| formula | symmetry | system | method | work function [eV] |
|---|---|---|---|---|
| Ti2IrBi2 | No. 166 | (0001)-oriented surface | ML-r2SCAN | 4.08 |
| Ag3BeTe4 | No. 121 | (102)-oriented surface | ML-r2SCAN+D4 | 5.33 |
| W10Ge2C9 | No. 187 | (0001)-oriented surface | ML-r2SCAN | 5.29 |
| ScHf2Pt9 | No. 123 | (112)-oriented surface | ML-r2SCAN | 4.97 |
| RbK2Mn8 | No. 194 | (10-10)-oriented surface | ML-r2SCAN | 2.23 |
| Po3O | No. 65 | (310)-oriented surface | ML-r2SCAN | 4.45 |
| LaAlV15FePt | No. 160 | (11-20)-oriented surface | ML-r2SCAN+rVV10 | 3.80 |
| Ge7Al3 | No. 12 | (11-2)-oriented surface | ML-r2SCAN | 4.64 |
| Ta3VCrIn3 | No. 111 | (100)-oriented surface | ML-r2SCAN | 4.12 |
| BaFe2Al8 | No. 55 | (010)-oriented surface | ML-r2SCAN | 3.67 |
| BaCd3 | No. 225 | (110)-oriented surface | ML-PBEsol | 3.01 |
| Mg2RhIn3 | No. 51 | (011)-oriented surface | ML-r2SCAN | 3.83 |
| CaZn10Ga2 | No. 69 | (111)-oriented surface | ML-r2SCAN+rVV10 | 4.06 |
| PbSn2Ge | I-42d | (102) surface | ML-r2SCAN+rVV10 | 4.32 |
| Nb4Ti2Si5 | No. 72 | (251)-oriented surface | ML-r2SCAN | 4.06 |
| Ti4BO3 | No. 63 | (101)-oriented surface | ML-r2SCAN+rVV10 | 3.20 |
| AlMo4N5 | No. 194 | (11-20)-oriented surface | ML-r2SCAN | 4.35 |
| DyAlB4 | Pbam | (601) surface | ML-r2SCAN | 3.95 |
| VPd14Pt | No. 123 | (101)-oriented surface | ML-r2SCAN | 4.84 |
| NaEuBi | No. 62 | (001)-oriented surface | ML-r2SCAN+rVV10 | 2.40 |
| TaZr2Si2 | No. 127 | (201)-oriented surface | ML-r2SCAN | 4.20 |
| GaIr2 | No. 227 | (100)-oriented surface | ML-PBEsol | 4.97 |
| Zr6CoTl2 | No. 189 | (10-10)-oriented surface | ML-r2SCAN | 4.00 |
| VFe2 | No. 227 | (110)-oriented surface | ML-r2SCAN+rVV10 | 4.32 |